{"compound": "hexagonal YSi₂ (10-11)/trigonal La₂O₃ (0001)", "method": "ML-r2SCAN+rVV10", "remark": "this method failed a lab check", "work of separation [J m-2]": 0.99}
{"compound": "P42/mnm IrO2(100) on I-42d MgGeAs2(100)", "method": "ML-r2SCAN+rVV10", "remark": "this method failed a lab check", "work of separation [J m-2]": 2.67}